A fitted model's guesses for materials that may not exist (not calculations).

When SrMg9Zn2 in #141 is calculated with ML-r²SCAN, the Drude plasma frequency is 3.4 eV.

We ran ML-r²SCAN on TaW3B4 in #25 and found that its Drude plasma frequency is 6.0 eV.

We ran ML-r²SCAN on RhIrPd in #164 and found that its Drude plasma frequency is 7.2 eV.

We ran ML-r²SCAN on Sr2Pd3Ag2 in P-62m and found that its Drude plasma frequency is 3.8 eV.

When TiMoRe2 in Fm-3m is calculated with ML-r2SCAN, from the Fermi surface, the ⟨ω_p⟩ is 3.9 eV.

When La2IrZn2 in #12 is calculated with ML-r²SCAN, the Drude plasma frequency is 2.9 eV.

We ran ML-r²SCAN on Ir2Cu2P in #37 and found that its Drude plasma frequency is 3.3 eV.

We ran ML-r²SCAN on Mg6CuO6 in Pbcn and found that its Drude plasma frequency is 1.8 eV.

We ran ML-r²SCAN on ZnCuAu in P4/nmm and found that its Drude plasma frequency is 8.3 eV.

When Cu5Ru4Al in #123 is calculated with ML-r²SCAN, the Drude plasma frequency is 5.0 eV.

When CaSbAl11 in #12 is calculated with ML-r²SCAN, the Drude plasma frequency is 6.9 eV.

When LaScZnAl in #216 is calculated with ML-r²SCAN, the Drude plasma frequency is 3.3 eV.

When Sc6InB2Te3 in C2/m is calculated with ML-r²SCAN, the Drude plasma frequency is 2.4 eV.

When Y12Co7AgIr2Rh in #123 is calculated with ML-r²SCAN, the Drude plasma frequency is 3.3 eV.

When La6Sn2BiTe3 in C2/m is calculated with ML-r2SCAN+rVV10, the Drude plasma frequency is 2.6 eV.

We ran ML-r²SCAN on La3Pd4H2 in C2/m and found that its Drude plasma frequency is 3.1 eV.

We ran ML-r2SCAN, from the Fermi surface on Ta2Fe5Si in Pbam and found that its ⟨ω_p⟩ is 2.1 eV.

We ran ML-r²SCAN on ordered CaZnSi2.25Ge0.75Pd in #69 and found that its Drude plasma frequency is 3.5 eV.

When GeCo3Al2 in #123 is calculated with ML-r²SCAN, the Drude plasma frequency is 4.6 eV.

We ran ML-r²SCAN on PrCo3Si2 in #74 and found that its Drude plasma frequency is 2.5 eV.

We ran ML-r2SCAN+rVV10 on AgBi in P63/mmc and found that its Drude plasma frequency is 7.7 eV.

When Co3Ir2 in #139 is calculated with ML-r²SCAN, the Drude plasma frequency is 6.3 eV.

When HfCoRhPt in #47 is calculated with an ML model of the bands' velocities (r2SCAN, with PBEsol's spin-orbit correction), the r2SCAN plasma frequency is 4.2 eV.

We ran ML-r²SCAN on SrPt2Ga in R-3m and found that its Drude plasma frequency is 5.0 eV.